Surrogate-model predictions

| compound | symmetry | system | method | remark | result |
|---|---|---|---|---|---|
| low quartz (SiO2) | - | first-neighbour pair formed by Sc at a site normally held by Si and a single Li interstitial | ML-HSE06 | shallow levels aren't counted | position of the 0/-2 level above the VBM 7.45 eV |
| TiC | Fm-3m | Y substituting C and migrating via a C vacancy, rock-salt | ML-r2SCAN | - | migration barrier 4.72 eV |